# A fitted model's guesses for materials that may not exist (not simulated directly)

Calculations on HfNiO2 (space group R-3m, rhombohedral) with ML-PBEsol yield an electron-phonon resistivity at 300 K of 30.9 μΩ-cm.

Calculations on Ba8GePPd2 (space group I-42m) with ML-PBEsol yield an electron-phonon resistivity at 300 K of 160 μΩ-cm.

Calculations on LaZn3 (space group Fm-3m, cubic) with ML-r2SCAN yield an electron-phonon resistivity at 300 K of 28.6 μΩ-cm.

With ML-PBEsol, we obtain for Ti2NiC (space group P63/mmc) an electron-phonon resistivity at 300 K of 47 μΩ-cm.